Properties predicted by machine learning:

1. melt-quenched amorphous gallium oxynitride (GaO0.191N0.872): ML-r²SCAN+rVV10 (remark: a learned potential made the glass) mass per unit volume 5.44 g cm⁻³
2. melt-quenched amorphous P0.48Ba0.29Na0.23O1.6: ML-r²SCAN with HSE06's shift (remark: a learned potential made the glass; this method failed a lab check) estimated Tauc optical gap 6.34 eV
3. InY3Se6 (Cmc21), (110) surface, from the bulk band edges: ML-HSE06 ionisation energy 6.10 eV
4. Sr2InNbO6 (P21/c): ML-HSE06 estimated band-gap energy 5.35 eV
5. Pa2RaRb2O7 (I4/mmm): ML-HSE06 estimated band-gap energy 4.94 eV
6. SnBiCsTe3 (P21/m): ML-HSE06 estimated band-gap energy 1.26 eV
7. Zn8AuDy2 (Immm): ML-r2SCAN (remark: 4f levels left out) estimated band-gap energy 0.00 eV
8. InGeSe (R-3m): ML-r2SCAN estimated band-gap energy 0.42 eV
9. PbSn0.5Ti0.5O3/Ba0.5Ca0.5TiO3 on AgTaO3(001): an ML model of a dielectric-dependent hybrid + spin-orbit coupling (remark: this method failed a lab check) valence band offset E_v(PbSn0.5Ti0.5O3) − E_v(Ba0.5Ca0.5TiO3) 0.67 eV
10. C3NF12 (Fmm2), (110) surface: ML-r²SCAN+U surface energy per unit area 0.03 J/m2
11. InxGa1−xAs (x = 0.375)/AlxGa1−xAs (x = 0.375) heterostructure, pseudomorphic on InAs(001): ML-HSE06 + spin-orbit coupling (remark: this method failed a lab check) valence band offset E_v(In0.375Ga0.625As) − E_v(Al0.375Ga0.625As) 0.07 eV
12. Sb (R-3m), dilute Zr solute: ML-r²SCAN+rVV10 solution energy relative to the elemental solute 0.27 eV